Predictions of a model fitted to DFT for possibly hypothetical materials (not calculations).

## monoclinic F8TeZn2 (space group C2/m)
ML-r2SCAN shifted to the HSE06 gap results
ideal PCE at 0.5 μm absorber thickness (direct transitions only): 0.0 %

## tetragonal HfMo3Ta2 (space group P4/mmm)
ML-DFT (r2SCAN) results
crystal density: 13.5 g/cc

## monoclinic CaCl6InY (space group P21/c)
ML-r2SCAN+rVV10 shifted to the HSE06 gap results
Δn (long-wavelength limit): 0.0192

## monoclinic Au4Rh3Y2 (space group C2/m)
ML-DFT (r2SCAN) results
interband contribution to ε2 at 1 eV: 36.3